ML estimates for materials that may not exist (not calculations).

According to ML-r2SCAN, a (0001)-oriented hexagonal VHf4S8 surface [P63/mmc] has an adsorption energy of OH by r2SCAN of -1.79 eV.

At the ML-PBE0 level, cubic Li3NbO4 (trilithium niobate) [P-43m] shows an estimated band gap of 7.36 eV.

At the ML-r2SCAN+rVV10 level, the (210) surface of HfIr [Pm-3m] shows a work function of 3.97 eV.

According to ML-r2SCAN, cubic InRhNiMn [F-43m] has a shear modulus of 60 GPa.

At the ML-r2SCAN level, V3Si/ZnSe (001) shows an interface energy of 0.94 J/m².

According to ML-r2SCAN, amorphous W–Ni–Ta (64 at.% W, 20 at.% Ni and 16 at.% Ta) (remark: a learned potential made the glass) has a density of 16.64 g/cm³.

According to ML-HSE06, rhombohedral ZrY2GeSe6 [R-3m] has an estimated band gap of 1.20 eV.

According to ML-HSE06, VOBr3 [P-421m] has an electronic permittivity of 3.85.

At the ML model of a dielectric-dependent hybrid + spin-orbit coupling level, a Ca0.5Pb0.5TiO3/PbTi0.75Ge0.25O3 heterostructure, pseudomorphic on BaZr0.5Ti0.5O3(001) (remark: this method failed a lab check) shows a hole barrier from the first layer into the second of 0.10 eV.

At the ML-r2SCAN level, amorphous Ga–Ge–S (28 at.% Ga, 50 at.% Ge and 22 at.% S) (remark: a learned potential made the glass) shows a static dielectric constant of 19.0.

At the ML-r2SCAN level, amorphous Si-Y-Ge-O-N (cation ratio Si:Y:Ge = 90:6:4, N/(N+O) = 0.14) (remark: a learned potential made the glass) shows an estimated gap with tail states of 3.80 eV.

At the ML model of the study of adsorption in HSE06+D4 (starting from r2SCAN's structures) level, the (0001) surface of CaBi2Te4 [R-3m] shows an adsorption energy of S by HSE06+D4 of 1.15 eV.

At the ML-r2SCAN level, the dilute limit of Zn doping in cubic Ir (iridium) [Fm-3m] shows a heat of solution from its element of -0.20 eV.

According to ML-HSE06 + spin-orbit coupling, an In0.3125Ga0.6875P0.25Sb0.75/In0.3125Ga0.6875As0.0625P0.9375 heterostructure, pseudomorphic on In0.9375Al0.0625P(001) (remark: this method failed a lab check) has an electron barrier from the first layer into the second of -0.08 eV.

At the ML-HSE06 level, the Li vacancy (V_Li) in orthorhombic LiSi2N3 [Cmc21] (remark: further charges may be stable) shows a transition level above valence band (0/-1) of 0.84 eV.

According to ML-r2SCAN, rhombohedral Cu2Ni7Ca3 [R-3m] has a plasma frequency of 2.82 eV.

At the ML-r2SCAN level, rhombohedral Bi16Lu15DyO48 [R3] shows a bulk modulus of 79 GPa.

According to ML-r2SCAN, rhombohedral Hf3MoNbMg2H [R3m] has an estimated band gap of 0.00 eV.

At the ML-r2SCAN level, Sr/Mg site exchange in orthorhombic MnMg2SrSe4 [Cmcm] (charge: 0) shows an energy to exchange two nearby atoms of 0.56 eV.

According to an ML model of a learned potential, amorphous Si55Ta38Y7 oxynitride with 19% N has a density of 4.64 g/cm³.

According to ML-r2SCAN+rVV10, orthorhombic BaTiO3 (100) on a pyrochlore Gd2Sn2O7 (110) substrate (remark: this method failed a lab check) has a work of separation of 1.50 J/m².

According to ML-r2SCAN on a learned potential's paths, V_Y migration in paraelectric hexagonal GaYO3 (ion charge: 3, path: the easiest) has a migration barrier of 3.02 eV.

According to ML-r2SCAN, amorphous Ge–Si–As–Se (22 at.% Ge, 5 at.% Si, 35 at.% As and 38 at.% Se) (remark: a learned potential made the glass) has a static dielectric constant of 12.4.

According to ML-r2SCAN, Sr4Mg2Zn3Si3Ag9 [R3] has a plasma frequency of 3.36 eV.

At the ML-r2SCAN level, amorphous Fe–Nb–Ta–Si (39 at.% Fe, 30 at.% Nb, 12 at.% Ta and 19 at.% Si) (remark: a learned potential made the glass) shows a formation energy of -0.08 eV/atom.

At the ML-r2SCAN level, a (3 0 1)-oriented monoclinic Ga14Si7CO37 surface [C2] (from the bulk band edges) shows an ionization potential of 8.26 eV.

According to ML-r2SCAN, Y2PrSnGe2 [Pmmn] (remark: 4f levels left out) has an estimated band gap of 0.00 eV.

At the ML-r2SCAN level, amorphous ZrTiMgHfOx (Zr:Ti:Mg:Hf = 61:21:10:8) (remark: a learned potential made the glass) shows a static dielectric constant of 23.4.

According to ML-r2SCAN, orthorhombic Ga4CaSe9S2 [Pmn21] has a hole mass of 2.18 m_e.

According to ML-r2SCAN+rVV10, a (1 1 0)-oriented monoclinic K2SiTe3 surface [C2/m] has a surface energy of 0.23 J/m².

According to ML-DD-RSH-CAM, the Cu vacancy (V_Cu) in tetragonal SnCdCu2Te4 [I-42m] (remark: further charges may be stable) has a transition level above valence band (0/-1) of 0.01 eV.

According to ML-r2SCAN, monoclinic CrV2Nb3 [C2/c] has a shear modulus of 40.8 GPa.